ML-DFT (r2SCAN) gives B in Ni at 600 K a free energy of grain boundary segregation of -1.6 eV.

ML-DFT (r2SCAN) predicts that a (11-20)-oriented hexagonal Pb2La surface [P6222, hexagonal] has a WF of 3.5 eV.

ML-r2SCAN+rVV10 predicts that amorphous Si63Al14W13C10 oxide (remark: a learned potential made the glass) has a Young's modulus E of 54 GPa.

ML-r2SCAN+rVV10 with HSE06 band edges predicts that a Cu2O(110)/YNiSb(110) stack has a valence band offset Ev(Cu2O) − Ev(YNiSb) of -1.3 eV.

ML-DFT (r2SCAN) gives the (211) surface of ZrFeV [Imma] a surface energy per unit area of 2.3 J/m².

ML-hybrid DFT (HSE06) predicts that a (100)-oriented tetragonal Bi4AgLiSb4F26 surface [I-4, tetragonal] (from the bulk band edges) has an E_vac − E_VBM of 7.7 eV.

an ML model of a dielectric-dependent hybrid with spin–orbit coupling predicts that the BiGaO3/Ba0.5Ca0.5GeO3 interface on a (001) LaIn0.25Y0.75O3 substrate (remark: this method failed a lab check) has a valence band offset Ev(BiGaO3) − Ev(Ba0.5Ca0.5GeO3) of 0.6 eV.

ML-r2SCAN with HSE06 band edges gives a Cu_Hf center in hexagonal ZrHfCN3 [P63/m, hexagonal] (remark: further charges may be stable) an acceptor level (0/-) above Ev of 0.2 eV.

ML-DFT (r2SCAN) predicts that a neutral Ni vacancy in Ni2ZrSe [P63/mmc] (Ni-rich) has an E_form of 0.2 eV.

ML-DFT (r2SCAN) predicts that Ba7Ta8O24 [Pm-3m] has a predicted bandgap of 0.0 eV.

ML-r2SCAN+rVV10 with HSE06 band edges predicts that a Sr_Ag center in orthorhombic AgKS [Pnma, orthorhombic] (remark: further charges may be stable) has a donor level (+/0) above Ev of 2.4 eV.

ML-hybrid DFT (HSE06) gives hexagonal SnLiBO3 [P63, hexagonal] a static εr of 8.

ML-hybrid DFT (HSE06) predicts that a S_Mg center in monoclinic Zn2MgS3 [Cc, monoclinic] (remark: further charges may be stable) has a donor level (+/0) above Ev of 0.9 eV.

an ML model of a learned potential gives melt-quenched amorphous Se43Te31As14Ga12 a ρ_mass of 4.9 g/cm3.

ML-DFT (r2SCAN) gives rhombohedral Au2PtSc [R3m, rhombohedral] an ωp of 5.0 eV.

ML-DFT (r2SCAN) gives ScIn3 on InAlAs2(001) a γ_int of 0.2 J/m².

ML-DFT (r2SCAN) predicts that trigonal Pt3Pd15Ir2Sn20Ba10 [P3m1, trigonal] has a formation energy of -0.7 eV/atom.

ML-r2SCANh predicts that cubic InZn4Ba4Li4K3F24 [P-43m, cubic] has a high-frequency dielectric constant ε∞ of 2.4.

ML-r2SCAN+U gives a neutral O vacancy in Na2Mn5Si5O16 [P1] (O-rich) an E_form of 5.3 eV.

ML-DFT (r2SCAN) predicts that crystalline MoZrN2 deposited on HfO2 (remark: a learned potential made the glass; this method failed a lab check) has a metal gate effective work function of 3.6 eV.

an ML model of a dielectric-dependent hybrid with spin–orbit coupling predicts that the PbTiO3/Ba0.5Sr0.5TiO3 interface on a (001) KNb0.5Sb0.5O3 substrate (remark: this method failed a lab check) has a conduction band offset Ec(Ba0.5Sr0.5TiO3) − Ec(PbTiO3) of 0.0 eV.

ML-DFT (r2SCAN) gives trigonal CaGeN [P-3m1, trigonal] a predicted bandgap of 0.0 eV.

ML-DFT (r2SCAN) gives cubic LiHoH3 [Pm-3m, cubic] an electrical resistivity at 300 K of 15 micro-ohm cm.

ML-DFT (r2SCAN) predicts that amorphous Al87Hf7Si6 oxide (remark: a learned potential made the glass) has a static relative permittivity εr of 9.

ML-r2SCAN+rVV10 predicts that Al5Co2Sb2Te4As3Se5 [C2/m] has a predicted bandgap of 0.6 eV.

ML-r2SCAN+rVV10 predicts that monolayer MoS2 on NiSi2(110) has an unrelaxed interfacial cleavage energy of 0.4 J/m².

ML-DFT (r2SCAN) predicts that the Nb_Ta + Ta_Nb antisite pair in rhombohedral NbTa3Cs4O12 [R3, rhombohedral] (charge: 0) has a formation energy of a close antisite pair of 0.0 eV.

ML-r2SCAN+rVV10 predicts that ZrAl3(001) grown on NbB(010), lattice match 3 (remark: this method failed a lab check) has a work of interfacial separation of 4.2 J/m².

ML-DFT (r2SCAN) gives melt-quenched amorphous Na53Sb36P11 (remark: a learned potential made the glass) a static relative permittivity εr of 18.

ML-r2SCAN with hybrid band edges gives amorphous Ti0.8Ca0.2O1.8 on GaN (remark: a learned potential made the glass; this method failed a lab check) a ΔEc (Ti0.8Ca0.2O1.8 relative to GaN) of 0.9 eV.

ML-r2SCAN+rVV10 predicts that Fe3Al2Si4(001) grown on InGaSb2(100) [zincblende (110)] (remark: this method failed a lab check) has a work of interfacial separation of 1.9 J/m².

an ML model of the study of a defect (r2SCAN, against HSE06's band edges) gives an As_F center in tetragonal Ag5LaF8 [I-4m2, tetragonal] (remark: further charges may be stable) a formation energy of the defect with the Fermi level at mid-gap, under growth conditions that favour it of 3.6 eV.